ML-r2SCAN+rVV10 gives a film of rhombohedral Al2O3 (01-12) on orthorhombic BaPd (010) (remark: this method failed a lab check) an ideal work of separation of 1.05 J m⁻².
ML-r2SCAN predicts that α-V5As3(101) has a ΔE_F* (r2SCAN) of -2.21 eV.
ML-r2SCAN gives VRhPd2 (I-4m2) a bare plasma frequency ω_pl of 3.97 eV.
ML-r2SCAN+rVV10 with HSE06 band edges gives Mg_Ge in Cu2MgGeTe4 (I-42m) (remark: further charges may be stable) an acceptor ionization energy (0/-1) of 0.06 eV.